Surrogate-model predictions for materials that may not exist (not calculations)

With ML-DFT (r2SCAN), we obtain for dilute-limit Ba incorporation in Al [I4<sub>1</sub>/amd] a solution energy E<sub>sol</sub> (elemental solute reference) of 2.74 eV. Calculations on non-crystalline Hf<sub>70</sub>C<sub>26</sub>N<sub>4</sub> (density 2.505 g/cm³) with ML-r2SCAN+rVV10 (remark: a learned potential made the glass) yield an E of 159 GPa. With ML-DFT (r2SCAN), we obtain for Ta5Ga2C3 [R-3m] an elastic shear modulus of 145 GPa. With ML-DFT (r2SCAN), we obtain for the (10-2) surface of Sc4Ca3Rh2 [P2/m] a γ<sub>surf</sub> of 0.73 J/m2. With ML-DFT (r2SCAN), we obtain for the amorphous Al<sub>2</sub>O<sub>3</sub>/crystalline NbTaC<sub>2</sub> interface (remark: a learned potential made the glass) a work per unit area to separate the interface without relaxation of 1.34 J/m2. Calculations on non-crystalline 51B<sub>2</sub>O<sub>3</sub>–30Al<sub>2</sub>O<sub>3</sub>–19Na<sub>2</sub>O (mol%) with ML-DFT (r2SCAN) (remark: a learned potential made the glass) yield a static dielectric constant of 5.34. With ML-DFT (r2SCAN), we obtain for amorphous Se87Y13 oxide (remark: a learned potential made the glass) a ΔE<sub>f</sub> of -1.70 eV/atom. Calculations on tetragonal LaCuOS(102) with a cubic CaO(100) overlayer, coincidence cell 2 with ML-r2SCAN+rVV10 with HSE06 band edges yield a VBO (CaO relative to LaCuOS) of -1.69 eV. With ML-HSE06+SOC, we obtain for the In<sub>0.1875</sub>Ga<sub>0.8125</sub>As<sub>0.5625</sub>P<sub>0.4375</sub>/Al<sub>0.875</sub>Ga<sub>0.125</sub>As<sub>0.4375</sub>P<sub>0.5625</sub> interface (substrate: GaAs(001)) (remark: this method failed a lab check) a VBO (In<sub>0.1875</sub>Ga<sub>0.8125</sub>As<sub>0.5625</sub>P<sub>0.4375</sub> relative to Al<sub>0.875</sub>Ga<sub>0.125</sub>As<sub>0.4375</sub>P<sub>0.5625</sub>) of 0.51 eV. Calculations on K<sub>4</sub>AlSn<sub>2</sub>P<sub>5</sub> [P2<sub>1</sub>/m] with ML-r2SCAN+rVV10 yield a hole effective mass m<sub>h</sub>* of 1.14 mₑ. Calculations on Sr2As2Ir3Pt22 [Cmmm] with ML-DFT (PBEsol) yield a resistivity ρ at 300 K of 47 μΩ cm. Calculations on Rb<sub>7</sub>BiBr<sub>8</sub>F<sub>2</sub> [C2] with ML-r2SCAN+rVV10 yield a hole effective mass m<sub>h</sub>* of 11.4 mₑ.